Learned estimates of DFT results (not first-principles results).

When CuW/a-ZrO2 is calculated with ML-r2SCAN (remark: a learned potential made the glass), the work per unit area to separate the interface without relaxation is 1.8 J/m².
We ran ML-r2SCAN+rVV10 with HSE06 band edges on Fm-3m GeTe(100) on P63mc GaN(10-10) and found that its valence band offset of GeTe with respect to GaN is 2.3 eV.
We ran ML-r2SCAN+rVV10 on RbAsO3 [Pnma] and found that its predicted VBM–CBM gap is 4.0 eV.
When the Al0.5625Ga0.4375P/AlAs0.1875P0.8125 interface (substrate: GaAs(110)) is calculated with ML-HSE06 with spin–orbit coupling (remark: this method failed a lab check), the conduction band offset of AlAs0.1875P0.8125 with respect to Al0.5625Ga0.4375P is -0.2 eV.
When the rhombohedral ZnTiO3(0001)/SnSe(100) (Pnma) interface is calculated with ML-r2SCAN+rVV10 (remark: this method failed a lab check), the work of separation per unit area is 0.6 J/m².
We ran an ML model of a dielectric-dependent hybrid with spin–orbit coupling on the LaGa0.5Sc0.5O3/YIn0.5Lu0.5O3 interface (substrate: K0.5Na0.5TaO3(001)) (remark: this method failed a lab check) and found that its valence band offset of LaGa0.5Sc0.5O3 with respect to YIn0.5Lu0.5O3 is -0.3 eV.
We ran ML-r2SCAN on non-crystalline YSe (atomic ratio Y:Se = 6:94) (remark: a learned potential made the glass) and found that its zero-frequency dielectric constant is 9.
We ran ML-r2SCAN with HSE06 band edges on the AlGaAs2(110)/PtIn2 interface (remark: this method failed a lab check) and found that its Schottky barrier height for electrons is 1.1 eV.
When hexagonal ordered Mn2Si0.5Ge0.5S4 [P-6m2] is calculated with ML-r2SCAN+U+rVV10, the bulk modulus B_0 is 60 GPa.
We ran ML-r2SCAN on KAlSnO4 [Pna21] and found that its predicted VBM–CBM gap is 3.6 eV.
We ran ML-r2SCAN+U on monoclinic CoCe2K2O6 [C2/m] and found that its predicted VBM–CBM gap is 2.2 eV.
We ran ML-r2SCAN+rVV10 on BaSrMgTe3 [Pnma] and found that its hole effective mass m_h* is 0.9 mₑ.
When the interface between Cr(110) and Ca-terminated CaSnO3(010) is calculated with ML-r2SCAN+rVV10 with HSE06 band edges, the Schottky barrier height for electrons is 0.1 eV.
We ran an ML model of a learned potential on non-crystalline Sr23.2Al9.9Si8.6Y1.3O57.1 and found that its dens. is 3.8 g/cm³.
When rhombohedral Ge3NbO4F3 [R3] is calculated with ML-r2SCAN, the E_f is -2.2 eV/atom.
We ran ML-r2SCAN with hybrid band edges on the a-Sc0.7La0.3O1.5/Si interface (remark: a learned potential made the glass; this method failed a lab check) and found that its conduction band offset (barrier for electrons) is 1.7 eV.
We ran an ML model of a dielectric-dependent hybrid with spin–orbit coupling on the β-Al0.5Ga1.5O3/β-Al0.5In0.25Ga1.25O3 interface (substrate: β-Al1.25In0.5Ga0.25O3(−201)) (remark: this method failed a lab check) and found that its valence band offset of β-Al0.5Ga1.5O3 with respect to β-Al0.5In0.25Ga1.25O3 is -0.1 eV.
When a dilute Nb solute in rhombohedral Ir [R-3m] is calculated with ML-r2SCAN+rVV10, the enthalpy of dissolution of the solute from its elemental form is -1.9 eV.
We ran ML-r2SCAN+rVV10 on the (105) surface of Ge4Pd [I4/mmm] and found that its workfunction is 4.6 eV.
When monoclinic ZnMg2Ba3Cs3As7 [C2/m] is calculated with ML-r2SCAN+rVV10, the α_V/3 at room temperature is 17 10⁻⁶/K.
We ran ML-r2SCAN+rVV10 on orthorhombic InZnCdOF5 [Cmmm] and found that its CBM effective mass is 0.4 mₑ.
When a neutral missing As atom in hexagonal CrZrAs [P63/mmc] (As-rich limit) is calculated with ML-r2SCAN, the E_form is 3.8 eV.
When Mg and Lu on each other's sites in monoclinic Mg3Lu2O6 [C2/c] (charge: 0) is calculated with ML-r2SCAN, the antisite pair formation energy (nearby sites) is 0.6 eV.
We ran ML-r2SCAN+rVV10 with HSE06 band edges on P3221 SiO2(01-11) on F-43m LuNiSb(110) and found that its valence band offset of SiO2 with respect to LuNiSb is -4.9 eV.